Estimates, from a fitted model

Columns: ML-estimated bulk modulus [GPa]; ML-estimated formation enthalpy [eV/atom]; ML-estimated Debye temperature [kelvins]; ML-estimated melting temperature [K]; ML-estimated volume per atom [Å³/atom]
Al₁.₀₀₂Fe₀.₀₀₂₉Mg₀.₀₀₀₁HO₂ | 152 -2.60 990 1419 7.22
Hf₀.₈₃CMo₀.₁₇ (space group P6̄m2) | 257 -0.90 550 3459 12.03
Zn2W3N | 250 -0.09 320 1804 13.20
LuRe3GeO14 | 45.5 -2.00 270 1123 15.79
Ga1 Hf1 Ti1 Zr1 | 107 -0.38 270 1705 19.38
NaCaEuCo2F9 | 77 -3.28 380 1223 13.14
Ta2FeSnO8 | 188 -2.55 460 1780 11.65
Nb₀.₃₄Mn₀.₆₆FeSb | 91 -0.19 300 1346 16.80
Nb₀.₇La₀.₃ | 86 0.04 180 1552 23.0
Ca2NiO2Cu2Se2 | 69 -1.53 250 1462 15.41
Al1 O8 V4 | 217 -2.73 650 1940 9.87
CeSc₀.₉V₀.₁O₃ | 172 -3.85 490 2422 13.00
Pr1 Re3 | 178 0.02 200 2148 18.44
Cl13 N2 (space group R3̄m) | 8.6 0.08 160 237 25.1
Bi1 Cl1 Se1 | 30.0 -0.67 150 804 27.4
Zr₀.₀₉₆Ti₀.₈₈₀₂Al₀.₉₂₆V₀.₀₉₇₈ | 113 -0.39 500 1686 16.52
Al6 P1 | 81 -0.14 460 966 18.20
ordered Ba₀.₄Sr₀.₆S | 49.9 -2.43 280 2211 29.5
La1 Os1 Sb3 | 91 -0.57 230 1587 24.8
Fe5 O15 Ta3 | 217 -2.34 520 1823 10.80
Hg1 S2 | 46.2 -0.17 190 818 22.1
Ca1 Se5 Sr4 Tb6 Te9 | 44.1 -1.91 200 1684 31.2
Ca2 O4 Sb1 | 116 -2.69 470 1970 13.28
Si0.3Ge0.7P | 37.2 -0.16 330 1052 20.6
Cu3 V1 | 141 0.09 350 1290 12.33
C1 P6 Si4 Y2 | 73 -0.64 450 1553 18.73
K1 Ru4 Sb12 | 94 -0.25 260 1322 23.9
CoCu2Al9 | 107 -0.23 480 1043 15.14
Cd₀.₀₁Zn₀.₉₉Te | 49.9 -0.60 220 1499 28.2
Ca1 Mn1 O2 | 126 -2.68 550 2085 12.30
GdSn₁.₃₂Ge₀.₆₈ | 65 -0.69 230 1348 24.4
H1 Ir1 | 262 0.15 320 1274 8.59